Machine-learning estimates, not calculations

| Crystal | Theory | Remark | Work of separation [J/m²] |
|---|---|---|---|
| P63/mmc Tm(0001) on Pnma Sr2Si(100) | surrogate r²SCAN+rVV10 | this method failed a lab check: work of separation | 1.3 |
| GeS (100) [Pnma] on CaGa4O7 (20-1) [C2/c] | surrogate r²SCAN+rVV10 | - | 1 |